A fitted model's guesses for known or invented materials

When CeThN$_{2}$Se [#107] is calculated with ML-r2SCAN shifted to the HSE06 gap + spin-orbit coupling, the ordinary index n$_{o}$ at 589 nm (E ⊥ c) is 3.71.

When Na$_{2}$BaCa$_{2}$Sn$_{2}$ [#166] is calculated with ML-r2SCAN shifted to the HSE06 gap, the ordinary index n$_{o}$ at 589 nm (E ⊥ c) is 4.18.

When K3Y3NpO8 [R-3m] is calculated with ML-r2SCAN+rVV10 shifted to the HSE06 gap, the ordinary index n$_{o}$ at 589 nm (E ⊥ c) is 1.85.

When Bi3SbTe3S3 [R3m] is calculated with ML-r2SCAN+rVV10 shifted to the HSE06 gap, the ordinary index n$_{o}$ at 589 nm (E ⊥ c) is 6.24.

We ran ML-r2SCAN shifted to the HSE06 gap on K$_{3}$Sc$_{3}$SnS$_{8}$ [#166] and found that its ordinary index n$_{o}$ at 589 nm (E ⊥ c) is 2.60.

When Sr$_{2}$Ca(BO$_{3}$)$_{2}$ [#166] is calculated with ML-r2SCAN shifted to the HSE06 gap, the ordinary index n$_{o}$ at 589 nm (E ⊥ c) is 1.75.

We ran ML-r2SCAN shifted to the HSE06 gap on LiSn$_{2}$Cl$_{6}$ [#146] and found that its ordinary index n$_{o}$ at 589 nm (E ⊥ c) is 2.11.

We ran ML-r2SCAN shifted to the HSE06 gap on BiAlCl$_{4}$ [#146] and found that its ordinary index n$_{o}$ at 589 nm (E ⊥ c) is 2.01.

When Zr$_{4}$Ti$_{2}$Al$_{2}$SnSe$_{16}$ [#162] is calculated with ML-r2SCAN+rVV10 shifted to the HSE06 gap, the ordinary index n$_{o}$ at 589 nm (E ⊥ c) is 3.44.

When K$_{3}$Sc$_{3}$ZrSe$_{8}$ [#166] is calculated with ML-r2SCAN+rVV10 shifted to the HSE06 gap, the ordinary index n$_{o}$ at 589 nm (E ⊥ c) is 3.00.

When Ra$_{3}$ZrTa$_{4}$O$_{15}$ [#100] is calculated with ML-r2SCAN shifted to the HSE06 gap, the ordinary index n$_{o}$ at 589 nm (E ⊥ c) is 2.13.

When BaNaP [P63/mmc] is calculated with ML-r2SCAN+rVV10 shifted to the HSE06 gap, the ordinary index n$_{o}$ at 589 nm (E ⊥ c) is 3.40.

When CsLaS2 [R-3m] is calculated with ML-r2SCAN+rVV10 shifted to the HSE06 gap, the ordinary index n$_{o}$ at 589 nm (E ⊥ c) is 2.24.

When Cs$_{3}$Sc$_{3}$ZrTe$_{8}$ [#166] is calculated with ML-r2SCAN+rVV10 shifted to the HSE06 gap, the ordinary index n$_{o}$ at 589 nm (E ⊥ c) is 3.41.

We ran ML-r2SCAN shifted to the HSE06 gap + spin-orbit coupling on AcF$_{3}$ [#194] and found that its ordinary index n$_{o}$ at 589 nm (E ⊥ c) is 1.61.

When Ba$_{5}$As$_{3}$F [#193] is calculated with ML-r2SCAN+rVV10 shifted to the HSE06 gap, the ordinary index n$_{o}$ at 589 nm (E ⊥ c) is 3.45.

We ran ML-r2SCAN+rVV10 shifted to the HSE06 gap on Ca3Bi2Te2Se4 [R-3m] and found that its ordinary index n$_{o}$ at 589 nm (E ⊥ c) is 3.98.

When NaRbCeBr6 [P-31c] is calculated with ML-r2SCAN+rVV10 shifted to the HSE06 gap, the ordinary index n$_{o}$ at 589 nm (E ⊥ c) is 1.90.

We ran ML-r2SCAN+rVV10 shifted to the HSE06 gap on Tl$_{2}$GdCsCl$_{6}$ [#148] and found that its ordinary index n$_{o}$ at 589 nm (E ⊥ c) is 1.77.

When Ag$_{2}$TcF$_{6}$ [#136] is calculated with ML-r2SCAN shifted to the HSE06 gap, the ordinary index n$_{o}$ at 589 nm (E ⊥ c) is 1.70.

We ran ML-r2SCAN shifted to the HSE06 gap on Sr$_{4}$MgZnW$_{2}$O$_{12}$ [#83] and found that its ordinary index n$_{o}$ at 589 nm (E ⊥ c) is 2.14.

We ran ML-r2SCAN shifted to the HSE06 gap on Gd17BiO27 [P3] and found that its ordinary index n$_{o}$ at 589 nm (E ⊥ c) is 2.09.

When Cs$_{5}$AgPoO$_{2}$ [#123] is calculated with ML-r2SCAN shifted to the HSE06 gap + spin-orbit coupling, the ordinary index n$_{o}$ at 589 nm (E ⊥ c) is 2.06.

We ran ML-r2SCAN shifted to the HSE06 gap on DyTa7O19 [P-6c2] and found that its ordinary index n$_{o}$ at 589 nm (E ⊥ c) is 2.20.

When NaScO$_{2}$ [#141] is calculated with ML-r2SCAN shifted to the HSE06 gap, the ordinary index n$_{o}$ at 589 nm (E ⊥ c) is 1.90.

We ran ML-r2SCAN shifted to the HSE06 gap on K$_{2}$ZrF$_{6}$ [#164] and found that its ordinary index n$_{o}$ at 589 nm (E ⊥ c) is 1.48.

We ran ML-r2SCAN shifted to the HSE06 gap on ZnCrIO$_{6}$ [#149] and found that its ordinary index n$_{o}$ at 589 nm (E ⊥ c) is 2.20.

We ran ML-r2SCAN shifted to the HSE06 gap on NbO(VO4) [P4/n] and found that its ordinary index n$_{o}$ at 589 nm (E ⊥ c) is 2.37.

We ran ML-r2SCAN shifted to the HSE06 gap on Cs$_{2}$PtO$_{2}$ [#139] and found that its ordinary index n$_{o}$ at 589 nm (E ⊥ c) is 1.89.

We ran ML-r2SCAN shifted to the HSE06 gap on Cs2RbCrH6 [P-3m1] and found that its ordinary index n$_{o}$ at 589 nm (E ⊥ c) is 1.71.

We ran ML-r2SCAN shifted to the HSE06 gap on BaBe$_{3}$O$_{4}$ [#190] and found that its ordinary index n$_{o}$ at 589 nm (E ⊥ c) is 1.76.

We ran ML-r2SCAN shifted to the HSE06 gap + spin-orbit coupling on Cs$_{3}$LaP$_{2}$O$_{8}$ [#164] and found that its ordinary index n$_{o}$ at 589 nm (E ⊥ c) is 1.68.